Estimated by a model fitted to DFT

surrogate r²SCAN predicts that Na migration by the vacancy mechanism in NiSi [Pnma] (orthorhombic, on Si's site, paired with a vacancy of Si) has a migration barrier of 2.03 eV.
surrogate r²SCAN gives the Pt–vacancy pair moving on the Si sublattice in fluorite-type nickel disilicide [Fm-3m] a migration barrier of 2.09 eV.
estimated HSE predicts that Sb_{i} diffusion in diamond-cubic carbon [Fd-3m] (singly negative) has a migration barrier of 5.89 eV.
ML-predicted r²SCAN predicts that P_{i} diffusion in ordered crystalline IGZO [P2/m] (singly negative) has a migration barrier of 0.96 eV.
surrogate HSE gives the S–vacancy pair moving on the As sublattice in zinc blende gallium arsenide [F-43m] (net charge 0) a migration barrier of 2.58 eV.
ML-estimated r²SCAN gives Zr_{i} diffusion in wurtzite gallium nitride [P63mc] (triply positive) a migration barrier of 1.65 eV.
ML-estimated HSE gives Sc migration by the interstitial mechanism in TiO2 [I41/amd] (anatase, charge +3) a migration barrier of 1.27 eV.
surrogate HSE gives the Cl–vacancy pair moving on the O sublattice in hexagonal lanthana [P-3m1] (triply positive) a migration barrier of 1.23 eV.
ML-r²SCAN gives the S–vacancy pair moving on the O sublattice in wurtzite beryllium oxide [P63mc] (net charge 0) a migration barrier of 5.15 eV.
ML-estimated r²SCAN gives the Ni–vacancy pair moving on the Al sublattice in corundum aluminum oxide [R-3c] (net charge 0) a migration barrier of 2.92 eV.
surrogate r²SCAN gives La migration by the vacancy mechanism in Au [Fm-3m] (fcc, on Au's site, paired with a vacancy of Au) a migration barrier of 1.66 eV.
ML-predicted r²SCAN predicts that Sc migration by the interstitial mechanism in Si2N2O [Cmc21] (orthorhombic, charge +1) has a migration barrier of 0.83 eV.
ML-r²SCAN gives Cu migration by the interstitial mechanism in CaF2 [Fm-3m] (fluorite-type, charge 0) a migration barrier of 1.17 eV.
ML-estimated r²SCAN gives Se_{i} diffusion in orthorhombic yttrium fluoride [Pnma] (net charge 0) a migration barrier of 0.6 eV.
surrogate r²SCAN predicts that Fe migration by the vacancy mechanism in Si [Fd-3m] (diamond-cubic, on Si's site, paired with a vacancy of Si, charge +1) has a migration barrier of 1.33 eV.
surrogate r²SCAN gives the La–vacancy pair moving on the Zn sublattice in zinc blende ZnTe [F-43m] (singly negative) a migration barrier of 1.63 eV.
ML-HSE gives Zn_{i} diffusion in tetragonal zirconium dioxide [P42/nmc] (net charge 0) a migration barrier of 1.45 eV.
ML-predicted HSE gives In_{i} diffusion in polar orthorhombic hafnia [Pca21] (singly positive) a migration barrier of 1.69 eV.
ML-estimated HSE gives Be_{i} diffusion in rutile germania [P42/mnm] (doubly positive) a migration barrier of 0.64 eV.
ML-estimated r²SCAN gives N_{i} diffusion in rock salt magnesium oxide [Fm-3m] (triply positive) a migration barrier of 1.25 eV.
ML-predicted r²SCAN predicts that the W–vacancy pair moving on the Al sublattice in zinc blende aluminum arsenide [F-43m] (net charge 0) has a migration barrier of 2.16 eV.
surrogate r²SCAN predicts that Fe migration by the interstitial mechanism in AlN [P63mc] (wurtzite, charge +3) has a migration barrier of 2.13 eV.
surrogate r²SCAN predicts that Mn_{i} diffusion in 4H-silicon carbide [P63mc] (net charge 0) has a migration barrier of 2.51 eV.
ML-predicted r²SCAN predicts that Bi_{i} diffusion in rutile tin dioxide [P42/mnm] (singly positive) has a migration barrier of 1.01 eV.
ML-predicted r²SCAN gives K_{i} diffusion in zinc blende indium phosphide [F-43m] (singly positive) a migration barrier of 1.18 eV.
ML-predicted r²SCAN gives Cr_{i} diffusion in zinc blende boron nitride [F-43m] (singly positive) a migration barrier of 1.82 eV.
ML-estimated r²SCAN gives the Se–vacancy pair moving on the Co sublattice in fluorite-type cobalt disilicide [Fm-3m] a migration barrier of 3.13 eV.
surrogate HSE predicts that C migration by the interstitial mechanism in Y3Al5O12 [Ia-3d] (garnet, charge -2) has a migration barrier of 1.41 eV.
ML-estimated HSE predicts that Mn_{i} diffusion in diamond-cubic germanium [Fd-3m] (doubly positive) has a migration barrier of 0.51 eV.
estimated r²SCAN predicts that Fe_{i} diffusion in ordered ferroelectric Hf0.5Zr0.5O2 [Pc] (net charge 0) has a migration barrier of 1.54 eV.
ML-r²SCAN predicts that the Pt–vacancy pair moving on the N sublattice in rock salt zirconium nitride [Fm-3m] has a migration barrier of 3.96 eV.
surrogate r²SCAN gives Ti_{i} diffusion in β-silicon nitride [P63/m] (net charge 0) a migration barrier of 0.56 eV.